Machine-learning estimates, not calculations

We ran surrogate r²SCAN+rVV10 on the Bi(01-12)/IrO<sub>2</sub>(101) interface and found that its work of separation is 1.5 J/m². We ran surrogate r²SCAN+rVV10 on an Al(111)/Si-ended A15-type Mo<sub>3</sub>Si(110) stack (remark: this method has passed no lab check, and failed one on pairs that react) and found that its work of separation is 2.6 J/m². We ran surrogate r²SCAN+rVV10 on the TiGa<sub>3</sub>(112)/TiAl<sub>3</sub>(101) interface and found that its work of separation is 3 J/m². We ran surrogate r²SCAN+rVV10 on the TaP(103)/Nb<sub>5</sub>B<sub>6</sub>(010) interface and found that its work of separation is 4.5 J/m². We ran surrogate r²SCAN+rVV10 on Fd-3m LaRu2(111) on Fddd RuAl2(001) (remark: this method failed a lab check: work of separation) and found that its work of separation is 2.5 J/m². We ran surrogate r²SCAN+rVV10 on the TaNi<sub>3</sub>(001)/BaF<sub>2</sub>(111) interface (remark: this method failed a lab check: work of separation) and found that its work of separation is 0.7 J/m². We ran surrogate r²SCAN+rVV10 on Sr(111) on HfSi2(101) (C49 structure) (remark: this method has passed no lab check, and failed one on pairs that react) and found that its work of separation is 1.8 J/m². We ran surrogate r²SCAN+rVV10 on the LiZnP(110)/RuSb<sub>2</sub>(110) interface and found that its work of separation is 0.7 J/m². When the CuAl(001)/Zr<sub>3</sub>O(10-11) interface is calculated with surrogate r²SCAN+rVV10, the work of separation is 3.2 J/m². We ran surrogate r²SCAN+rVV10 on the LaRu<sub>2</sub>(100)/SrTiO<sub>3</sub>(110) interface (remark: this method failed a lab check: work of separation) and found that its work of separation is 1.6 J/m². When C2/c Bi2Se3O10(11-1) on Pm-3m SrZrO3(100) is calculated with surrogate r²SCAN+rVV10, the work of separation is 1.1 J/m². When the TiAlN<sub>2</sub>(001) [rock salt (100)]/Ag<sub>2</sub>ZnSiS<sub>4</sub>(010) interface is calculated with surrogate r²SCAN+rVV10 (remark: this method failed a lab check: work of separation), the work of separation is 1.1 J/m². When the NdS<sub>2</sub>(010)/orthorhombic perovskite BaTiO<sub>3</sub>(100) interface is calculated with surrogate r²SCAN+rVV10, the work of separation is 1.1 J/m². We ran surrogate r²SCAN+rVV10 on Pm-3m SmRh(100) on P-43m Cu3NbSe4(100) (remark: this method failed a lab check: work of separation) and found that its work of separation is 2.1 J/m². When P63/mmc Ru(10-10) on P-4m2 Si3Ge(110) [diamond structure (100)] is calculated with surrogate r²SCAN+rVV10 (remark: this method failed a lab check: work of separation), the work of separation is 4.2 J/m². We ran surrogate r²SCAN+rVV10 on the YB<sub>12</sub>(111)/ScPt(111) interface and found that its work of separation is 4.1 J/m². We ran surrogate r²SCAN+rVV10 on a La(111)/zircon-type YPO<sub>4</sub>(100) stack (remark: this method failed a lab check: a work of adhesion's change between two substrates) and found that its work of separation is 1.2 J/m². When the Nb<sub>2</sub>GaC(10-10)/HfGeO<sub>4</sub>(112) interface is calculated with surrogate r²SCAN+rVV10 (remark: this method failed a lab check: work of separation), the work of separation is 2.1 J/m². We ran surrogate r²SCAN+rVV10 on the Ir(100)/Ag<sub>2</sub>SiO<sub>3</sub>(010) interface (remark: this method failed a lab check: work of separation) and found that its work of separation is 2.3 J/m². When the YH<sub>2</sub>(110)/LiBr(110) interface is calculated with surrogate r²SCAN+rVV10 (remark: this method failed a lab check: work of separation), the work of separation is 0.8 J/m². We ran surrogate r²SCAN+rVV10 on the tetragonal GeO<sub>2</sub>(100)/BeO<sub>2</sub>H<sub>2</sub>(001) interface and found that its work of separation is 1.4 J/m². When an AgMg(110)/ζ-Fe2N-type Mo<sub>2</sub>C(111) stack is calculated with surrogate r²SCAN+rVV10 (remark: this method has passed no lab check, and failed one on pairs that react), the work of separation is 2.4 J/m². When the PaIr<sub>3</sub>(100)/BaCl<sub>2</sub>(001) interface is calculated with surrogate r²SCAN+rVV10 (remark: this method failed a lab check: work of separation), the work of separation is 1 J/m². We ran surrogate r²SCAN+rVV10 on the cubic C(111)/AlP(111)A interface and found that its work of separation is 3.4 J/m². We ran surrogate r²SCAN+rVV10 on the In<sub>6</sub>S<sub>7</sub>(100)/RbO(011) interface and found that its work of separation is 0.4 J/m². When the AcH<sub>2</sub>(111)/TaAs(001) interface is calculated with surrogate r²SCAN+rVV10, the work of separation is 2.7 J/m². We ran surrogate r²SCAN+rVV10 on the VB(001)/Mg(0001) interface and found that its work of separation is 2.7 J/m². We ran surrogate r²SCAN+rVV10 on R-3m Sr3V2O8(01-15) on R-3m Sr3P2O8(01-12) and found that its work of separation is 0.9 J/m². We ran surrogate r²SCAN+rVV10 on an AgMg(110)/C(0001) (graphite type) stack (remark: this method failed its lab check) and found that its work of separation is 0.4 J/m². We ran surrogate r²SCAN+rVV10 on the Zr(0001)/IrGe<sub>4</sub>(10-10) interface and found that its work of separation is 3.6 J/m². We ran surrogate r²SCAN+rVV10 on the Sr<sub>3</sub>BiN(110)/InGaAs<sub>2</sub>(100) [zincblende (110)] interface and found that its work of separation is 0.8 J/m². When the YPt<sub>3</sub>(111)/ScAl<sub>3</sub>N<sub>4</sub>(010) [wurtzite (11-20)] interface is calculated with surrogate r²SCAN+rVV10 (remark: this method failed a lab check: work of separation), the work of separation is 2.1 J/m².